Machine-learning estimates, not calculations

Calculations on the W_Hf-V_O pair in HfO2 (space group Pca21) with ML-estimated HSE06 (remark: shallow levels aren't counted) yield a CBM-referenced depth of ε(-2/-3) of 1.05 eV.
With estimated HSE06, we obtain for one Mg atom in place of a host Si atom with the F_i defect as its nearest neighbour in 4H-SiC (remark: shallow levels aren't counted) a ε(0/-1) measured down from the conduction band edge of 2.14 eV.
Calculations on the nearest-neighbour configuration of the F-on-O substitution and the Cd_Al substitutional defect in θ-Al2O3 with ML-estimated HSE06 (remark: shallow levels aren't counted) yield a CBM-referenced depth of ε(0/-2) of 0.38 eV.
Calculations on one Ga atom in place of a host Ge atom in the first coordination shell of a single La atom replacing Ge in rutile GeO2 with ML-HSE06 (remark: shallow levels aren't counted) yield a ε(-1/-2) measured down from the conduction band edge of 2.22 eV.